Y2TaTe5 (yttrium tantalum telluride) in P6_3/mmc, #194 by ML-r²SCAN+rVV10 → compression modulus 32.2 GPa
In dissolved in Ir at 600 K by ML-r2SCAN → free energy change per solute atom on segregation from the bulk to grain boundaries -0.80 eV
Ca7Sb3N2 in Cmmm, #65 by ML-r2SCAN → shear modulus G 34.3 GPa
SrSn3Te4 (strontium tin telluride) in Pm-3m, #221, at 300 K by ML-r²SCAN+rVV10 → lattice thermal conductivity κ_pure of isotopically pure material 1.53 W/m-K
Ru(0001) bonded to LiTaO3(11−20) (lithium niobate structure) by ML-r²SCAN+rVV10 (remark: this method failed a lab check) → separation work 1.77 J m⁻²
Ni2Bi2YO4Se2 in I4/mmm, #139, V_Se^0 defect, Se-rich by ML-r²SCAN+rVV10 → formation energy E_f 2.20 eV
TiIr/SiGe(110) interface by ML-r2SCAN → areal energy density of the interface 0.48 J m⁻²
TeSe2 in R-3m, #166, Al_Te defect by ML-r²SCAN+rVV10 with HSE06 band edges (remark: further charges may be stable) → E(0/-1) - E_VBM 0.00 eV
Sc-Ir compound ScIr3 in Pm-3m, #221 by ML-r2SCAN → orientation-averaged linear expansion coefficient α(300 K) 8.2 10⁻⁶/K
Rh7Ge (rhodium germanide) in C2/m, #12, (201) surface plane by ML-r²SCAN+rVV10 → E_vac − E_F 4.99 eV
interface between amorphous Ga0.7Al0.3O1.5 and Ge by ML-r²SCAN with hybrid band edges (remark: a learned potential made the glass; this method failed a lab check) → conduction-band offset ΔE_c (Ga0.7Al0.3O1.5 relative to Ge) 0.83 eV
P4/nmm BiOBr(001) on P63mc CdSe(10-10) by ML-r²SCAN+rVV10 with HSE06 band edges → valence band lineup (BiOBr measured from CdSe) -1.78 eV